Estimates only: a machine-learned model predicted what each named method would give, and no value below is a calculation or measurement. Some random noise has been added.

ML-predicted r2SCAN | substitutional Al at the buried interface of HfRh3 (relaxed from COD 1537856)-covered Si(110) (remark: an idealized interface) | interface segregation energy | -2.5 eV
The interstitial binding energy (relative to the existing neutral cluster and a distant neutral interstitial, positive if bound) obtained with ML-predicted HSE06 for interstitial B bound to the vacancy-centred As3V cluster in Si is about 4.9 eV.
For the pair binding energy (energy of the isolated neutral defects minus that of the neutral pair) for a complex of substitutional Bi and one Mo atom in place of a host Si atom at nearest-neighbour separation in silicon, the ML-predicted HSE06 value is 2.0 eV.
For Na on the Hf sublattice directly beside the Se_O substitutional defect in HfO2 (Pca21), the binding energy (separated minus paired, all defects neutral) at the ML-predicted HSE06 level of theory is 2.87 eV.
Density functional theory with ML-predicted r2SCAN puts the segregation energy (dopant energy at the best interface site minus that inside the semiconductor) for vanadium at an interstitial site located at the SiGe3(001)/amorphous Al0.7Ca0.3O1.35 boundary (remark: an idealized interface; a learned potential made the glass) at -2.78 eV.
Note on the interface between Na(110) and litharge-type SnO(001) containing P at 9.6 atoms per nm² (remark: not checked against measurements): relaxed separation work (lower of the values for leaving the impurity on the film or on the substrate) with ML-predicted r2SCAN is 0.08 J/m2.
